Rough figures, taken from calculations and perturbed at random

approximate r²SCAN predicts that Ni(i) migration in polar orthorhombic HfO2 (#29) (neutral) has an energy barrier for migration along [0 0 1] of 0.77 eV.
approximate HSE06 predicts that the fluorine–sulfur complex (F(O)–S(O)) in alpha-quartz SiO2 (#154) (remark: F_O–S_O(+1) has rearranged away from the named sites) has an E_bind (positive if bound) for EF = Ev + Eg/2 of 0.5 eV.
approximate r²SCAN gives silicon-vacancy-assisted migration of silicon-site gallium in 4H-SiC (#186) (-1 charge state, unpaired electrons: 2) an Em in the (0 0 1) plane of 4.64 eV.
approximate HSE06 gives the indium–nickel complex (In(Si)–Ni(i)) in diamond cubic Si (#227) a (0/+) thermodynamic transition level above the valence band edge of 0.12 eV.
approximate HSE06 predicts that the calcium–hydrogen complex (Ca(Al)–H(i)) in corundum (Al2O3) has a (2−/0) thermodynamic transition level below the conduction band edge of 1.85 eV.
approximate HSE06 gives the carbon–vacancy complex (C(N)–V(Ga)) in wurtzite GaN (#186) (remark: C_N–v_Ga can rearrange into a lower defect) an E_bind (positive if bound) for (C(N)–V(Ga))³⁻ formed from C(N)⁻ + V(Ga)²⁻ of -0.29 eV.
approximate HSE06 predicts that the calcium–magnesium complex (Ca(Al)–Mg(Al)) in wurtzite AlN has a (2−/−) thermodynamic transition level above the valence band edge of 2.12 eV.
approximate HSE06 gives the carbon–nitrogen complex (C(O)–N(O)) in monoclinic ZrO2 (#14) (remark: a level of C_O–N_O may be missing) a (3+/5+) thermodynamic transition level above the valence band edge of 2.28 eV.
approximate HSE06 predicts that tungsten on the hafnium site (W(Hf)) in HfZrO4 (#7) (compositionally ordered alloy) (remark: some electrons of W_Hf(-3) may be the host's own) has a (3−/−) thermodynamic transition level above the valence band edge of 4.73 eV.
approximate HSE06 gives the phosphorus–vacancy complex (P(Te)–V(Cd)) in zincblende CdTe (#216) (remark: the host may rearrange around P_Te–v_Cd(-1); P_Te–v_Cd can rearrange into a lower defect) a (2−/−) thermodynamic transition level above the valence band edge of 0.8 eV.
approximate r²SCAN gives tantalum-vacancy-assisted migration of tantalum-site copper in rocksalt TaC (#225) a 3D migration barrier of 4.37 eV.
approximate HSE06 gives the sulfur–zinc complex (S(O)–Zn(i)) in wurtzite ZnO (remark: the host may rearrange around S_O(+2)) an E_bind (positive if bound) for p-type limit, EF = Ev of 0.1 eV.